Properties predicted by machine learning for known or invented materials:

Calculations on monoclinic BaMg₃Zn (P2₁/m, #11) with ML-DFT-r2SCAN yield a −ε1/ε2 at 633 nm of 0.69.

With ML-r²SCAN+U, we obtain for Ca2NiMoO6 (P21/c) a log-log slope of magnetic moment versus volume of 0.02.